Machine-learning estimates, not calculations

1. PtGe(101)/LaH2(110) stack: surrogate r2SCAN+rVV10 interface separation energy 1.84 J/m²
2. Ti2O3(11-20)/TiH2(112) stack: surrogate r2SCAN+rVV10 interface separation energy 2.3 J/m²
3. LiO(0001)/SrSb2O6(11-20) stack: surrogate r2SCAN+rVV10 interface separation energy 1.03 J/m²
4. Pt2Si3(0001)/Hf3Al3C5(0001) stack: surrogate r2SCAN+rVV10 interface separation energy 3.03 J/m²
5. RbNdO2(0001)/BeF2(01-11) stack: surrogate r2SCAN+rVV10 interface separation energy 0.46 J/m²
6. Mo3Te4(01-12)/Nb5N6(10-12) stack: surrogate r2SCAN+rVV10 interface separation energy 1.08 J/m²
7. cubic NbN(100)/Mg(0001) stack: surrogate r2SCAN+rVV10 interface separation energy 1.36 J/m²
8. Cu3VSe4(110)/NaHoS2(10-14) stack: surrogate r2SCAN+rVV10 interface separation energy 0.66 J/m²
9. CoB(001)/TiSi2(111) (Fddd) stack: surrogate r2SCAN+rVV10 interface separation energy 3.74 J/m²
10. Fm-3m Ni(111) on C2/c Cu6Sn5(001): surrogate r2SCAN+rVV10 interface separation energy 2.91 J/m²
11. TiRe(100)/HgCdTe2(001) [zincblende (100)] stack: surrogate r2SCAN+rVV10 (remark: this method failed a lab check: work of separation) interface separation energy 2.08 J/m²
12. Cu(110)/Ni2Ge(100) stack: surrogate r2SCAN+rVV10 interface separation energy 3.01 J/m²
13. Ti2GaC(0001)/Ho(10-11) stack: surrogate r2SCAN+rVV10 interface separation energy 3.19 J/m²
14. NiAl(110)/CoAl(100) stack: surrogate r2SCAN+rVV10 interface separation energy 4.8 J/m²
15. I4/m Ba2CaWO6(112) on Pnma LaScO3(001): surrogate r2SCAN+rVV10 interface separation energy 2.83 J/m²
16. Mg(10-10)/TbN(100) stack: surrogate r2SCAN+rVV10 (remark: this method failed a lab check: work of separation) interface separation energy 1.21 J/m²